Machine-learning estimates, not calculations

monoclinic HfO2, La on Hf's site next to interstitial Co by surrogate HSE06 (remark: shallow levels aren't counted) → ε(+2/+1) referenced to the valence band edge 1.6 eV